Properties predicted by machine learning for possibly hypothetical materials.

Crystal, Space group, Case, Functional, Remark, Result
silicon ditelluride, Ibam, (110) surface plane, ML-r2SCAN+rVV10, -, ionisation energy 5.2 eV
Fe3Au, Cmmm, (021) surface plane, ML-r²SCAN, -, work function Φ 4.3 eV
AlB3Mo2C3, P1, -, ML-r²SCAN, -, estimated band gap Eg 0.0 eV
AlSi8P3Au4, P1, temperature: 300, ML-r2SCAN+rVV10, -, direction-averaged phonon thermal conductivity of the isotopically pure crystal at 300 K from the Boltzmann transport equation with r2SCAN 2.1 W/m-K
non-crystalline Ti0.87Zn0.13, -, -, ML-r2SCAN+rVV10, a learned potential made the glass, formation energy per atom (E_form) 0.0 eV/atom
BaSc2ZnO5, Pnma, -, ML-r²SCAN, -, shear modulus μ 73 GPa
Ba2CoTiO6, C2/m, -, ML-r2SCAN+U, -, E_form -2.6 eV/atom
PbCuO2, R-3m, (10-11) surface, ML-r²SCAN, -, γ_surf 0.4 J/m^2
Mg4Al6O12Se, I-43m, -, ML-r²SCAN, -, E_form -3.1 eV/atom
Si0.15As0.16Se0.69 glass, -, -, ML-r2SCAN+rVV10, a learned potential made the glass, density 3.8 g cm⁻³
NiPdSi2, Pmc2_1, (110) surface plane, an ML model of the study of adsorption in HSE06 (starting from r2SCAN's structures), -, H adsorption energy (HSE06) -0.7 eV
Ti2P, Pnma, (101) surface plane, ML-r²SCAN, -, γ_surf 2.0 J/m^2
amorphous Y69Ta31 oxide, -, -, ML-r²SCAN, a learned potential made the glass, low-frequency dielectric constant 20
Zn5Ac3, Pbam, -, ML-r²SCAN, -, B0 47 GPa
LaScO3/BaTiO3 heterojunction (substrate: SrTiO3(001)), -, -, an ML model of a dielectric-dependent hybrid+SOC, this method failed a lab check, VBO (LaScO3 − BaTiO3) -0.2 eV
In2Rh4O9, Cm, -, ML-PBEsol, -, shear modulus μ 62 GPa
MgInAlS4, C2/m, -, ML-r2SCAN+rVV10, -, me* 0.4 m0
RuAl(110) on Ga2O3(100) (β-gallia structure), -, -, ML-r2SCAN+rVV10, this method failed a lab check, work of separation 1.0 J/m^2
Al0.125Ga0.875As0.1875P0.8125/InSb heterojunction (substrate: GaSb(001)), -, -, ML-HSE06+SOC, this method failed a lab check, VBO (Al0.125Ga0.875As0.1875P0.8125 − InSb) -0.7 eV
amorphous C79Mg21 oxide, -, -, ML-r2SCAN with HSE06's shift, a learned potential made the glass; this method failed a lab check, estimated Eg (Tauc) 6.4 eV
K2MgNiF6, Fm-3m, -, ML-r2SCAN+U and HSE06, -, static relative permittivity 6.0
Co3Ni on a-ZrO2, -, -, ML-r²SCAN, a learned potential made the glass; this method failed a lab check, "effective gate work function φm,eff 4.4 eV"
amorphous 89SiO2·11TiO2, -, -, ML-r²SCAN, a learned potential made the glass, formation energy per atom (ΔEf) -2.9 eV/atom
Ca6Ga2Pd10Pt17, I-42m, -, ML-r²SCAN, -, estimated band gap Eg 0.0 eV
La5ZnTa4, I4/m, (310) surface plane, ML-r2SCAN+rVV10, -, work function Φ 3.0 eV
magnesium metal, P6_3/mmc, dilute Sb impurity, ML-r²SCAN, -, E_sol relative to the pure solute element -0.4 eV
Ca4As2O(001) covered by SrCN2(11-20), -, -, ML-r2SCAN+rVV10 with HSE06 band edges, -, VBO (SrCN2 − Ca4As2O) -2.3 eV
C15H18N2O2S, P-1, -, ML-r2SCAN+rVV10, -, E_form -0.1 eV/atom
In0.25Al0.3125Ga0.4375N/Al0.5Ga0.5N on GaN(0001), -, -, ML-HSE06+SOC, this method failed a lab check, CBO (Al0.5Ga0.5N − In0.25Al0.3125Ga0.4375N) 0.9 eV
ScAgPd6, I4/mmm, -, ML-r²SCAN, -, estimated band gap Eg 0.0 eV
Ca3ULa2As6, C2/m, -, ML-r²SCAN, -, me* 15 m0
zinc telluride, -, "(100) surface plane, from the bulk band edges", ML-r²SCAN, -, ionisation energy 5.2 eV